Learned estimates of DFT results for materials that may not exist

InAlP (68.75% In)–Al$_{0.3125}$Ga$_{0.6875}$As$_{0.625}$Sb$_{0.375}$ heterointerface, pseudomorphic on InP(001); ML-HSE06+SOC (remark: this method failed a lab check); hole barrier from In$_{0.6875}$Al$_{0.3125}$P into Al$_{0.3125}$Ga$_{0.6875}$As$_{0.625}$Sb$_{0.375}$: -0.72 eV
CuC$_4$OVH$_7$I(010) surface (C2/m, #12), from the bulk band edges; ML-HSE06; ionization energy: 5.59 eV
TiHfSb(100) surface (F$\bar{4}$3m, #216); ML-r²SCAN; fluorine adsorption energy calculated with the r²SCAN functional: -2.71 eV
SiGe (96.875% Ge)–SiGe (68.75% Ge) heterointerface, pseudomorphic on Si$_{0.5}$Ge$_{0.5}$(001); ML-HSE06+SOC (remark: this method failed a lab check); electron barrier from Si$_{0.03125}$Ge$_{0.96875}$ into Si$_{0.3125}$Ge$_{0.6875}$: -0.10 eV
a-(Si$_{0.87}$Ge$_{0.13}$)O$_2$; ML-r²SCAN+rVV10 (remark: a learned potential made the glass); mass density: 2.42 g/cm^3
Sr5ZrTi4O15 (P4/mmm); ML-HSE06; estimated bandgap energy: 3.37 eV
MoOsIrB (P-3m1), (01-14) surface; ML-r²SCAN; surface formation energy: 2.75 J m-2
Ti$_3$RhIr$_2$(021) surface (Cmmm, #65); ML-r²SCAN; surface formation energy: 2.26 J m-2
zirconium/germanium (111) interface; ML-r²SCAN; interfacial energy σ: -2.09 J m-2
Y$_4$AgBiS$_8$ (R3m, #160), at T = 300 K; ML-r²SCAN+rVV10; isotopically pure lattice thermal conductivity: 1.80 W m⁻¹ K⁻¹
CaRu$_3$Sb$_6$(010) surface (Cmcm, #63); an ML model of the study of adsorption in HSE06+D4 (starting from r²SCAN's structures); energy change on hydrogen adsorption using the HSE06 hybrid functional with Grimme's D4 dispersion: -0.38 eV
SrLi$_2$CaN$_2$ (P3, #143); ML-rev-vdW-DF2; estimated bandgap energy: 1.36 eV